Machine-learning estimates, not calculations

| formula | theory | remark | interfacial work of separation [J/m²] |
|---|---|---|---|
| P6/mmm YB2(10-10) on P42/mnm GeO2(110) | estimated r2SCAN+rVV10 | this method failed a lab check: work of separation | 2.48 |
| hexagonal Ru(10-10) deposited on hexagonal ZnO(11-20) | estimated r2SCAN+rVV10 | this method failed a lab check: work of separation | 2.04 |
| R-3m CuInO2(01-12) on Fddd Ag2SO4(001) | estimated r2SCAN+rVV10 | - | 0.91 |
| hexagonal NiSb(10-10) deposited on tetragonal MnPd(001) | estimated r2SCAN+rVV10 | - | 2.59 |
| tetragonal TiAl(110) deposited on rutile IrO<sub>2</sub>(101) | estimated r2SCAN+rVV10 | - | 5.19 |
| cubic V<sub>3</sub>Sb(110) deposited on cubic SrPd<sub>2</sub>(110) | estimated r2SCAN+rVV10 | - | 3.64 |
| Ir(001) bonded to MgAl<sub>2</sub>O<sub>4</sub>(001) | estimated r2SCAN+rVV10 | this method failed a lab check: a work of adhesion's change between two substrates | 1.07 |
| monoclinic CuAl(11-2) deposited on bcc Li(110) | estimated r2SCAN+rVV10 | - | 1.91 |
| trigonal ZrS<sub>2</sub>(0001) deposited on monoclinic AlNbO<sub>4</sub>(001) | estimated r2SCAN+rVV10 | - | 0.27 |
| hexagonal Ho(0001) deposited on rhombohedral KLaO<sub>2</sub>(0001) | estimated r2SCAN+rVV10 | this method failed a lab check: work of separation | 0.6 |
| hexagonal Mg(10-10) deposited on trigonal ZrS<sub>2</sub>(0001) | estimated r2SCAN+rVV10 | this method failed a lab check: work of separation | 0.89 |
| monoclinic TaSb<sub>2</sub>(20-1) deposited on cubic RbF(100) | estimated r2SCAN+rVV10 | this method failed a lab check: work of separation | 0.23 |
| monoclinic Pt<sub>6</sub>Si<sub>5</sub>(001) deposited on rhombohedral GeSb<sub>2</sub>Te<sub>4</sub>(0001) | estimated r2SCAN+rVV10 | this method failed a lab check: work of separation | 1.16 |
| cubic PbS(110) deposited on SiC(110) (F-43m) | estimated r2SCAN+rVV10 | - | 1.84 |
| tetragonal AlGaAs<sub>2</sub>(112) [zincblende (110)] deposited on cubic La<sub>2</sub>O<sub>3</sub>(110) | estimated r2SCAN+rVV10 | - | 1.61 |
| rutile IrO<sub>2</sub>(101) deposited on tetragonal HfH<sub>2</sub>(101) | estimated r2SCAN+rVV10 | - | 4.39 |